ML estimates

ML-r2SCAN predicts that NaLi₁₂Be₃H₃₈N₁₉ [R-3] has a Debye temperature from the mean phonon frequency of 2006 K.